Machine-learning estimates, not calculations

Within ML-estimated hybrid DFT (HSE06), Se on O's site next to Sn on Hf's site in monoclinic HfO2 (space group P21/c) (remark: shallow levels aren't counted) is found to have an E(+8/+6) - E_VBM of 0.23 eV.
Within surrogate hybrid DFT (HSE06), Cl on C's site next to Cr on C's site in 4H-SiC (space group P63mc) (remark: shallow levels aren't counted) is found to have an E(+3/+2) - E_VBM of 1.52 eV.